# Approximate values from a learned model for materials that may not exist (not calculations)

Q: What does ML-r²SCAN+rVV10 give for ordered AgI₀.₂₅Cl₀.₇₅ (No. 121)?
A: The formation energy is -0.5 eV per atom.

Q: What does ML-r²SCAN give for a stack with a mixed oxide of barium (50%) and strontium (50%) between amorphous SiO₂ and amorphous HfO₂ (remark: a learned potential made the glass; this method failed a lab check; the HfO2 is largely crystalline)?
A: The ΔVt is -1.29 V.

Task: estimate the ML model of the study of a defect (r²SCAN, against HSE06's band edges) result for Pᵢ in Cd₅ZnO₆ (No. 12) (remark: further charges may be stable).
Answer: formation energy of the defect with the Fermi level at mid-gap, under growth conditions that favour it -1.5 eV

Task: estimate the ML-r²SCAN result for In in Ru at 600 K.
Answer: Gibbs energy of GB segregation -0.7 eV

Q: What does ML-HSE06 + SOC give for Hg0.6875Zn0.3125S0.375Te0.625/In0.5Ga0.5P on In0.8125Al0.1875P(001) (remark: this method failed a lab check)?
A: The ΔEv (Hg₀.₆₈₇₅Zn₀.₃₁₂₅S₀.₃₇₅Te₀.₆₂₅ relative to In₀.₅Ga₀.₅P) is 0.6 eV.

Task: estimate the ML-r²SCAN+rVV10 result for glassy Si₀.₅₅Y₀.₃₁Ti₀.₁₄O₁.₈₄₅ (remark: a learned potential made the glass).
Answer: mass density 3.5 g/cm³

Task: estimate the ML model of a learned potential result for glassy Si₀.₈Al₀.₁₅Ti₀.₀₅O₁.₉₃.
Answer: mass density 2.2 g/cm³

Q: What does ML-r²SCAN give for a film of largely disordered Ta₃Ca on a-Al₂O₃ (remark: a learned potential made the glass; this method failed a lab check)?
A: The effective metal work function is 3.4 eV.

Q: What does ML-r²SCAN+rVV10 give for CoMgSe2 (P-4m2) (at 300 K)?
A: The isotopically pure lattice thermal conductivity is 18 W/(m K).

Q: What does ML-r²SCAN+rVV10 give for glassy B₀.₃₄Si₀.₂₉P₀.₂₈Ba₀.₀₉O₁.₈₈ (remark: a learned potential made the glass)?
A: The modulus of elasticity is 44 GPa.

Task: estimate the ML-r²SCAN result for a dilute P solute in Ag (P63/mmc).
Answer: solution energy relative to the elemental solute 0.7 eV

Task: estimate the ML-r²SCAN+rVV10 result for a dilute W dopant in Bi (No. 166).
Answer: solution energy relative to the elemental solute 4.0 eV

Task: estimate the ML-r²SCAN result for Zn2InNbN4 (Pm).
Answer: static dielectric constant 16

Q: What does ML-HSE06 + SOC give for the junction between ZnSTe (Te content 31.25%) and In₀.₃₁₂₅Al₀.₆₂₅Ga₀.₀₆₂₅P, (001) orientation, at the in-plane lattice constant of GaAs (remark: this method failed a lab check)?
A: The ΔEv (ZnS₀.₆₈₇₅Te₀.₃₁₂₅ relative to In₀.₃₁₂₅Al₀.₆₂₅Ga₀.₀₆₂₅P) is 0.2 eV.

Q: What does ML-r²SCAN with hybrid band edges give for a film of a-Al₀.₉Sm₀.₁O₁.₅ on 4H-SiC (remark: a learned potential made the glass; this method failed a lab check; 4f levels left out)?
A: The ΔEc (Al₀.₉Sm₀.₁O₁.₅ relative to 4H-SiC) is 1.0 eV.

Q: What does ML-r²SCAN with HSE06's shift give for glassy B₀.₅K₀.₂₈Hf₀.₁₅Ba₀.₀₇O₁.₂₆ (remark: a learned potential made the glass; this method failed a lab check)?
A: The predicted Tauc band gap is 6.1 eV.